# Neural-network predictions for materials that may not exist

[ML-r2SCAN] amorphous Co₅₇Te₂₃Ta₂₀ (remark: a learned potential made the glass): mass density = 10.20 g/cm³
[ML-r2SCAN+rVV10] amorphous Ba57Pb22Au21 oxide (remark: a learned potential made the glass): mass density = 6.75 g/cm³
[ML-r2SCAN+rVV10] amorphous Ta₂O₅-Lu₂O₃-HfO₂ (33.3 mol% HfO₂ and 22.5 mol% Lu₂O₃, balance Ta₂O₅) (remark: a learned potential made the glass): mass density = 8.54 g/cm³
[ML-r2SCAN+rVV10] amorphous SrO-HfO₂ (42 mol% HfO₂, balance SrO) (remark: a learned potential made the glass): mass density = 6.35 g/cm³
[ML-r2SCAN+rVV10] amorphous Co46Al45Sc9 oxide (remark: a learned potential made the glass): mass density = 4.22 g/cm³
[ML-r2SCAN] Fe₈₂B₉Si₉ glass (remark: a learned potential made the glass): mass density = 7.22 g/cm³
[ML-r2SCAN+rVV10] amorphous Te₄₉S₂₁Ga₁₇Sn₁₃ (remark: a learned potential made the glass): mass density = 5.16 g/cm³
[ML-r2SCAN+rVV10] amorphous Te₅₄Ga₂₈Sb₁₈ (remark: a learned potential made the glass): mass density = 5.53 g/cm³
[ML-r2SCAN] amorphous Cu₅₅P₃₂C₁₃ (remark: a learned potential made the glass): mass density = 5.73 g/cm³
[ML-r2SCAN] Ti₇₄Cu₂₆ glass (remark: a learned potential made the glass): mass density = 5.46 g/cm³
[ML-r2SCAN] W₅₁Y₄₉ glass (remark: a learned potential made the glass): mass density = 9.47 g/cm³
[ML-r2SCAN] amorphous Mo46Ta45Fe4Si5 (remark: a learned potential made the glass): mass density = 12.92 g/cm³
[ML-r2SCAN+rVV10] amorphous Hf86Sn14 oxide (remark: a learned potential made the glass): mass density = 9.09 g/cm³
[ML-r2SCAN+rVV10] amorphous Te₄₇S₄₃As₅Ge₅ (remark: a learned potential made the glass): mass density = 4.34 g/cm³
[ML-r2SCAN] amorphous Fe53B25W15Y7 (remark: a learned potential made the glass): mass density = 9.06 g/cm³
[ML-r2SCAN+rVV10] amorphous Hf48Sr36La16 oxide (remark: a learned potential made the glass): mass density = 6.95 g/cm³
[ML-r2SCAN+rVV10] amorphous Si49Zn25Ca18P8 oxide (remark: a learned potential made the glass): mass density = 3.08 g/cm³
[ML-r2SCAN+rVV10] amorphous Te₆₄As₂₀Se₁₃Sb₃ (remark: a learned potential made the glass): mass density = 5.44 g/cm³
[ML-r2SCAN] Al₅₉Co₃₇Ni₄ glass (remark: a learned potential made the glass): mass density = 5.16 g/cm³
[ML-r2SCAN+rVV10] amorphous S₅₀Te₃₅In₁₂Sb₃ (remark: a learned potential made the glass): mass density = 4.52 g/cm³
[ML-r2SCAN+rVV10] amorphous SiO₂-Ta₂O₅-P₂O₅ (21.8 mol% Ta₂O₅ and 6.4 mol% P₂O₅, balance SiO₂) (remark: a learned potential made the glass): mass density = 4.07 g/cm³
[ML-r2SCAN] Co₈₂B₁₄Ta₄ glass (remark: a learned potential made the glass): mass density = 9.16 g/cm³
[ML-r2SCAN+rVV10] amorphous Te₇₅As₁₇Sb₈ (remark: a learned potential made the glass): mass density = 5.66 g/cm³
[ML-r2SCAN+rVV10] amorphous Si41Ge35Hf24 oxide (remark: a learned potential made the glass): mass density = 4.21 g/cm³